Predictions of a model fitted to DFT for real and hypothetical materials (not calculations):

| compound | method | remark | work of separation [J/m²] |
|---|---|---|---|
| CrB-type vanadium monoboride (101)–potassium(110) interface | ML-r2SCAN+rVV10 | this method failed a lab check | 1.1 |